Estimates, from a fitted model

Columns: ML-estimated band-gap energy [eV]; ML-estimated volume modulus [GPa]; ML-estimated Young's modulus [GPa]; ML-estimated average volume per atom [Å^3]; ML-estimated characteristic Debye temperature [K]
CdPd₀.₅Pt₀.₅Se₃ 0.90 56 53 22.6 191
Tb₂InIS₄ 2.08 49.8 61 24.9 224
TmSnI5 2.19 14.1 21 41.3 117
Zn₀.₇Cd₀.₃PS 1.77 56 79 20.0 296
Lu₀.₁Er₀.₉VO₄ 3.73 139 140 13.13 419
Mg₀.₆₉Ca₀.₃₁S 4.67 69 110 19.38 481
Ca₂ZnP₁.₉₈Sb₀.₀₂ (space group Cmc2₁) 1.79 59 90 22.4 401
In1.05Cu1.2Se1.8 1.05 54 59 23.4 221
Sr₁.₉₆Co₀.₀₄DyReO₆ 0.86 155 170 13.76 412
Mn₆Zr₅O₁₆ 3.66 160 180 11.92 517
CaY₁.₈Nd₀.₂O₄ (space group P2₁/c) 5.57 122 160 14.14 477
Sm(InO₂)₃ 3.22 168 160 13.47 403
TlNdSe₂ 1.51 38.8 55 30.0 178
Ag₁.₆₀₂Cu₀.₁₇₈Se (space group Fm3̄m) 0.58 61 38 20.7 158
InErSe3 (space group Pnma) 1.61 44.5 51 26.5 193
Cs₀.₁₃Rb₀.₈₇I₃Sn 1.56 13.1 18 43.2 115
Na₂Se₀.₁S₀.₉ (space group Fm3̄m) 2.39 30.0 43 23.5 354
AgEu3NiS6 1.18 69 72 21.0 243
Cd₀.₉₉₉₁Cr₀.₀₀₀₉Se 1.76 53 42 28.1 180
Eu₀.₆Ag₀.₄Se 1.21 55 57 25.1 190
Sb₀.₂₂Bi₀.₇₈Te₀.₄₅Se₀.₃₅S₀.₂ 0.24 41.4 45 30.4 157
Nd₄S₄ICl₃ 3.04 49.8 60 26.4 230
Al2Hf2O5S2 3.97 160 220 13.34 481
Tl₂PdS₂ 0.74 36.7 31 23.4 141
TmGaS₂O 2.96 94 110 17.72 312
BiSI0.3Br0.7 1.73 25.8 32 27.7 144
SnO1.8S0.2 2.97 145 180 13.08 435
Na6CdSe4 2.52 27.6 35 26.0 230
K0.8Ag0.2Cl 5.13 21.0 24 28.9 209
Na0.92Li0.08YSe4O10 4.46 33.1 47 15.36 282
DyAgO₂ 3.51 117 90 16.45 268
Cs₂GeS₃ 3.29 16.1 18 33.8 145